Approximate values: calculated results with some random noise added.

For F in an interfacial interstitial site of the Ge-on-Si(110) heterostructure (1.59 x 10^14 cm^-2), the segregation energy (from the interior of Ge) expected from approximate DFT-r2SCAN is about -0.02 eV.
Within approximate DFT-r2SCAN, the segregation energy (from the interior of Ge) for P in place of Ge or Si at the interface of Ge on Si(111) (1.95×10¹⁴ per cm²) comes to -0.3 eV.
Q: What is the approximate DFT-r2SCAN segregation energy (from the interior of Al0.25Ga0.75As) for iron sitting on aluminum or gallium sites where the Al₀.₂₅Ga₀.₇₅As layer meets the underlying GaAs(001) (1.56 x 10^14 cm^-2)? A: 0.0 eV.
Checked the approximate DFT-HSE06 segregation energy (from the interior of In0.25Ga0.75N) for oxygen substituted for nitrogen at the interface of In₀.₂₅Ga₀.₇₅N grown on GaN(0001) (2.85 x 10^14 cm^-2) and got -0.01 eV.
For tellurium substituted for nitrogen at the interface of Al₀.₂₅Ga₀.₇₅N grown on GaN(0001) (2.85 x 10^14 cm^-2), the segregation energy (from the interior of GaN) at the approximate DFT-r2SCAN level of theory is 0.00 eV.
Property: segregation energy (from the interior of GaAs); system: germanium sitting on aluminum or gallium sites where the Al₀.₂₅Ga₀.₇₅As layer meets the underlying GaAs(001) (1.56 x 10^14 cm^-2); approximate DFT-r2SCAN value: 0.02 eV.
We consider the Si₀.₅Ge₀.₅/Si(110) heterojunction with Cl incorporated interstitially at the interface (0.6 x 10^14 cm^-2) (remark: the alloy is an ordered stand-in), for which the approximate DFT-r2SCAN segregation energy (from the interior of Si0.5Ge0.5) is about -0.05 eV.
Applied to the Si₀.₇₅Ge₀.₂₅/Si(110) heterostructure with an interfacial Ge or Si atom replaced by C (1.19 x 10^14 cm^-2) (remark: the alloy is an ordered stand-in), approximate DFT-r2SCAN gives the segregation energy (from the interior of Si0.75Ge0.25) as -0.03 eV.
With approximate DFT-HSE06, the segregation energy (from the interior of Si) for In substituting for Si at the interface between GaP and the Si(001) substrate (1.69 x 10^14 cm^-2) is about -0.90 eV.
System: Se in place of Ge or Si at the interface of Ge on Si(110) (0.8×10¹⁴ per cm²); functional: approximate DFT-r2SCAN; segregation energy (from the interior of Ge): 0.1 eV.
For the segregation energy (from the interior of Si) of the Si₀.₇₅Ge₀.₂₅/Si(110) heterojunction with H incorporated interstitially at the interface (1.19 x 10^14 cm^-2) (remark: the alloy is an ordered stand-in), approximate DFT-r2SCAN yields about 0.01 eV.
Going by approximate DFT-r2SCAN, the segregation energy (from the interior of In0.25Ga0.75As) for B in place of Ga or In at the interface of In0.25Ga0.75As on GaAs(001) (0.78×10¹⁴ per cm²) should be 0.1 eV.
